A fitted model's guesses for possibly hypothetical materials (not first-principles results):

[ML-DFT-r2SCAN] trigonal RhZrTe4 [P-3m1, no. 164]: r2SCAN plasma frequency = 3.04 eV
[ML-r2SCAN+rVV10] tetragonal Ba2SrPd4Sn3 [P-4m2, no. 115]: plasma energy ħω_p = 3.35 eV